crystal  symmetry  method  width of the hyperbolic frequency range [eV]
LaNb2Ga6  P6/mmm  ML-r²SCAN  0.000
LuAu2  Imma  ML-r²SCAN  0.000
Ca2Co3ZnGe4  P-4m2  ML-r²SCAN  0.000
Ti3C2  Pnma  ML-r²SCAN  0.000
Ba2In4AuAl3  P-4m2  ML-r²SCAN  0.000
CaAl2In2  C2/m  ML-r²SCAN  0.001
Yb6In5SnBi3  Fmm2  ML-r²SCAN  0.000
Sc3Ga4  Immm  ML-r²SCAN  0.000
Ba2Rh3PdZn4  P-4m2  ML-r²SCAN  0.000
La2CuPd  P2_1/m  ML-r²SCAN  0.000
CaGe  P-3m1  ML-r²SCAN  0.005
BaScZn10  Pmmm  ML-r²SCAN  0.000
La2AuSn3  Pmm2  ML-r²SCAN  0.000
YS2Ag2In2  P-1  ML-r²SCAN  0.256
V5Ge2P  Pmc2_1  ML-r²SCAN  0.000
Mg6GaCu6Ni2Ge  P3  ML-r²SCAN  0.000
MoTa2MnAl2  P4mm  ML-r²SCAN  0.000
Sc3HfPt2Nb3  P-62m  ML-r²SCAN  0.000
Sr2Zn3Ge4Al  P-4m2  ML-r²SCAN  0.851
MgAl3Co11Pd3Rh6  P6_3mc  ML-r²SCAN  0.000
ScMgSnBi  Pmmm  ML-r2SCAN+rVV10  0.000
ZrSnSb3Pd9Ru  P4/mmm  ML-r²SCAN  0.000
MnGa2CN  P4/mmm  ML-r²SCAN  0.004
LaPdAgZn  R3m  ML-r²SCAN  0.000
Yb4Mn3NiAu5  P4/m  ML-r²SCAN  0.000
WMg2Rh  Pmm2  ML-r²SCAN  0.000
SrCaAl  Imma  ML-r²SCAN  0.000
TaIn2Pt18W3  Pm  ML-r²SCAN  0.000
PuThSe2S2  I4/mmm  ML-r2SCAN+rVV10  0.008
ZrRh2Sb  P4/nmm  ML-r²SCAN  0.000
SbCoRhO6  P312  ML-r2SCAN+U  0.000
Sc10Fe10C19  Cm  ML-r²SCAN  0.000